Learned estimates of DFT results for real and hypothetical materials (not calculations).

With ML-r²SCAN, we obtain for V4W5Mo2 (C2/m) a plasma frequency of 6.01 eV.
With ML-r²SCAN, we obtain for Nb3Cu20NiRh24 (P2/m) a plasma frequency of 3.45 eV.
Calculations on BaMgAlSn2 (I-4m2) with ML-r²SCAN yield a plasma frequency of 3.90 eV.
Calculations on Ru5Pt (P4/mmm) with ML-r²SCAN yield a plasma frequency of 7.56 eV.